# Learned estimates of DFT results for real and hypothetical materials (not calculations)

ML-HSE06 predicts that Cs2IrAgH6 (P-3m1) has an estimated bandgap of 3.93 eV. ML-HSE06 gives Zr3Cr4Cd3As12 (R-3m) an estimated bandgap of 0.00 eV.